Machine-learning estimates, not calculations

compound & theory & remark & ideal work of separation [J m-2] \\
\hline
Ta$_2$C(01$\bar{1}$1) (P$\bar{3}$m1)/BaBr$_2$(001) (Pnma) interface & estimated r²SCAN+rVV10 & this method failed a lab check: work of separation & 0.71 \\
SiO$_2$(10$\bar{1}$0) (P3$_2$21)/La$_4$Ti$_3$O$_{12}$(01$\bar{1}$2) (R$\bar{3}$) interface & estimated r²SCAN+rVV10 & - & 3.29 \\
Sb$_2$Se$_3$(100) (Pnma)/CoCr$_2$O$_4$(110) (Fd$\bar{3}$m) interface & estimated r²SCAN+rVV10 & - & 0.89 \\
TaMoN(001) (P4/nmm)/Li(110) (Im$\bar{3}$m) interface & estimated r²SCAN+rVV10 & - & 1.58 \\